Surrogate-model predictions

* cubic HfN(100)/orthorhombic AuSn4(010) stack: ML-r2SCAN+rVV10 work of separation 1.49 J/m²
* body-centered cubic Li(100)/cubic LuPd(110) stack: ML-r2SCAN+rVV10 work of separation 1.41 J/m²
* bct In(110)/cubic YZn(111) stack: ML-r2SCAN+rVV10 work of separation 2.15 J/m²
* LaOCl(001) with a Sb(0001) overlayer: ML-r2SCAN+rVV10 (remark: this method failed a lab check: a work of adhesion's change between two substrates) work of separation 0.28 J/m²
* cubic ZnS(111)B/chalcopyrite-type CuPN2(100) stack: ML-r2SCAN+rVV10 work of separation 1.53 J/m²
* Pm-3m Cu3Au(111) on Im-3m W(111): ML-r2SCAN+rVV10 work of separation 3.78 J/m²
* hexagonal PbI2(0001)/cubic ZnS(110) stack: ML-r2SCAN+rVV10 work of separation 0.21 J/m²
* R-3m PtCoO2(0001) on Pm-3m TiRu(110): ML-r2SCAN+rVV10 work of separation 6.96 J/m²
* Fd-3m La2Zr2O7(110) on Fm-3m PrN(100): ML-r2SCAN+rVV10 work of separation 0.82 J/m²
* hexagonal Ru(10-10)/full-Heusler Co2FeAl(100) stack: ML-r2SCAN+rVV10 work of separation 4.96 J/m²
* Al-terminated Ti2AlN(0001) with a K(110) overlayer: ML-r2SCAN+rVV10 (remark: this method has passed no lab check, and failed one on pairs that react) work of separation 0.84 J/m²
* cubic ScSe(100)/tetragonal ZnCN2(110) stack: ML-r2SCAN+rVV10 (remark: this method failed a lab check: work of separation) work of separation 0.77 J/m²
* Pnma Ni3B(010) on P-3c1 Mg4Nb2O9(0001): ML-r2SCAN+rVV10 (remark: this method failed a lab check: work of separation) work of separation 2.05 J/m²
* cubic Laves phase YRh2(100)/tetragonal ZrSiSe(001) stack: ML-r2SCAN+rVV10 work of separation 1.64 J/m²
* SiO2(110) [I-42d]/cubic BeS(110) stack: ML-r2SCAN+rVV10 work of separation 1.31 J/m²
* orthorhombic AuSn4(001)/orthorhombic CrB(111) stack: ML-r2SCAN+rVV10 work of separation 1.59 J/m²
* Im-3m W(110) on Fm-3m Pb(111): ML-r2SCAN+rVV10 work of separation 2.51 J/m²
* Cmcm FeAl6(100) on Fm-3m SrS(100): ML-r2SCAN+rVV10 (remark: this method failed a lab check: work of separation) work of separation 0.63 J/m²
* cubic TiN(100)/cubic CrN(100) stack: ML-r2SCAN+rVV10 (remark: this method failed a lab check: work of separation) work of separation 4.05 J/m²
* D03 LaMg3(110)/rhombohedral PdCoO2(0001) stack: ML-r2SCAN+rVV10 work of separation 4.91 J/m²
* ZnGa2O4(001) with a Ca(001) overlayer: ML-r2SCAN+rVV10 (remark: this method failed a lab check: a work of adhesion's change between two substrates) work of separation 1.8 J/m²
* monoclinic As2Se3(010)/cubic antiperovskite K3OI(110) stack: ML-r2SCAN+rVV10 work of separation 0.3 J/m²
* hexagonal YB2(11-20)/cubic HgF2(110) stack: ML-r2SCAN+rVV10 (remark: this method failed a lab check: work of separation) work of separation 5.55 J/m²
* orthorhombic CoGe2(201)/α-Ti3AlC2(0001) stack: ML-r2SCAN+rVV10 work of separation 4.46 J/m²
* Pnma SrNbO3(010) on P-6m2 MoC(10-10): ML-r2SCAN+rVV10 work of separation 3.24 J/m²
* B2 LiTl(100)/body-centered cubic V(110) stack: ML-r2SCAN+rVV10 work of separation 2.48 J/m²
* TiB(210) with a Ca(001) overlayer: ML-r2SCAN+rVV10 (remark: this method has passed no lab check, and failed one on pairs that react) work of separation 2.04 J/m²
* L12 PaIr3(111)/cubic SrTl(111) stack: ML-r2SCAN+rVV10 work of separation 2.98 J/m²
* MoC(10−11) with a Re(0001) overlayer: ML-r2SCAN+rVV10 (remark: this method has passed no lab check, and failed one on pairs that react) work of separation 4.89 J/m²
* A15 Cr3Si(100)/cubic MgPd(110) stack: ML-r2SCAN+rVV10 work of separation 3.01 J/m²
* monoclinic Ni5Ge3(100)/hexagonal YSi2(10-10) stack: ML-r2SCAN+rVV10 work of separation 3.43 J/m²
* Sb(0001) on N-ended Ta2N(11−21) (ε-Fe2N structure): ML-r2SCAN+rVV10 (remark: this method has passed no lab check, and failed one on pairs that react) work of separation 0.63 J/m²